Estimated by a model fitted to DFT

When P-6m2 ZrTe(10-11) on P-3m1 TiTe2(0001) is calculated with ML-predicted r²SCAN+rVV10, the interface separation energy is 1.33 J/m2.

When LaCu<sub>2</sub>(10-11) grown on RuAl(110) is calculated with ML-predicted r²SCAN+rVV10, the interface separation energy is 3.05 J/m2.

We ran ML-predicted r²SCAN+rVV10 on Nb<sub>4</sub>AlC<sub>3</sub>(0001) grown on ZrSi<sub>2</sub>(010) and found that its interface separation energy is 5.13 J/m2.

We ran ML-predicted r²SCAN+rVV10 on I4/mmm HfH2(101) on P-421m AgYTe2(100) (remark: this method failed a lab check: work of separation) and found that its interface separation energy is 0.98 J/m2.

When PtSe<sub>2</sub>(0001) grown on Sc<sub>3</sub>InN(100) is calculated with ML-predicted r²SCAN+rVV10, the interface separation energy is 1.94 J/m2.

When Zr<sub>3</sub>Te(110) grown on Ta(100) is calculated with ML-predicted r²SCAN+rVV10, the interface separation energy is 4.02 J/m2.

We ran ML-predicted r²SCAN+rVV10 on CuAl(11-2) grown on PbSe(110) (remark: this method failed a lab check: work of separation) and found that its interface separation energy is 1.2 J/m2.

We ran ML-predicted r²SCAN+rVV10 on a film of Mg(0001) on δ-MoN-structured MoN(0001) (remark: this method has passed no lab check, and failed one on pairs that react) and found that its work of interfacial separation per unit area is 3.05 J/m2.

We ran ML-predicted r²SCAN+rVV10 on TaSb<sub>2</sub>(001) grown on LaH<sub>2</sub>(111) and found that its interface separation energy is 2.11 J/m2.

We ran ML-predicted r²SCAN+rVV10 on Sn(101) grown on Nb<sub>3</sub>B<sub>2</sub>(110) and found that its interface separation energy is 3.31 J/m2.

When ScPtSb(110) grown on FeSi(110) is calculated with ML-predicted r²SCAN+rVV10, the interface separation energy is 3.23 J/m2.

We ran ML-predicted r²SCAN+rVV10 on Fm-3m Pd(110) on I-42m Cu2CdSnS4(001) (remark: this method failed a lab check: work of separation) and found that its interface separation energy is 1.66 J/m2.

We ran ML-predicted r²SCAN+rVV10 on hexagonal C(0001) grown on fcc Co(110) and found that its interface separation energy is 0.72 J/m2.

When BaPdS<sub>2</sub>(010) grown on ε-GaSe(0001) is calculated with ML-predicted r²SCAN+rVV10, the interface separation energy is 0.35 J/m2.

When KH(110) grown on InP(110) is calculated with ML-predicted r²SCAN+rVV10, the interface separation energy is 1.25 J/m2.

We ran ML-predicted r²SCAN+rVV10 on NbTe<sub>4</sub>(110) grown on LiC(101) (remark: this method failed a lab check: work of separation) and found that its interface separation energy is 0.23 J/m2.

We ran ML-predicted r²SCAN+rVV10 on CrO<sub>2</sub>(100) grown on Ca(111) and found that its interface separation energy is 3.67 J/m2.

We ran ML-predicted r²SCAN+rVV10 on Nb<sub>4</sub>N<sub>5</sub>(001) grown on Ba<sub>2</sub>ZnSb<sub>2</sub>(010) (remark: this method failed a lab check: work of separation) and found that its interface separation energy is 1.24 J/m2.

When V<sub>3</sub>B<sub>4</sub>(001) grown on CaZn<sub>2</sub>As<sub>2</sub>(0001) is calculated with ML-predicted r²SCAN+rVV10 (remark: this method failed a lab check: work of separation), the interface separation energy is 2.52 J/m2.

We ran ML-predicted r²SCAN+rVV10 on Cmcm CaTi2O4(021) on Cmcm CaAg(001) and found that its interface separation energy is 2.08 J/m2.

When Fm-3m Ca(100) on P6/mmm VB2(10-11) is calculated with ML-predicted r²SCAN+rVV10, the interface separation energy is 2.17 J/m2.

When Pt<sub>3</sub>Ge<sub>2</sub>(100) grown on Nb<sub>2</sub>O<sub>5</sub>(111) is calculated with ML-predicted r²SCAN+rVV10 (remark: this method failed a lab check: work of separation), the interface separation energy is 1.02 J/m2.

We ran ML-predicted r²SCAN+rVV10 on BaAg<sub>5</sub>(10-10) grown on Cu<sub>2</sub>HgSiTe<sub>4</sub>(110) (remark: this method failed a lab check: work of separation) and found that its interface separation energy is 1.58 J/m2.

We ran ML-predicted r²SCAN+rVV10 on MoP(0001) grown on TiSi<sub>2</sub>(001) (Cmcm) and found that its interface separation energy is 4.85 J/m2.